Estimated by a model fitted to DFT

Calculations on Ni3P(101) [I-4]/TaS2(0001) [P63/mmc] with ML-r²SCAN+rVV10 yield an interface separation energy of 1.4 J/m^2.